# Surrogate-model predictions for possibly hypothetical materials (not simulated directly)

Li2Ta2Ti5AlSe (space group Cm, no. 8) | ML-DFT (r2SCAN) | estimated band gap in the presence of spin-orbit coupling: 0.00 eV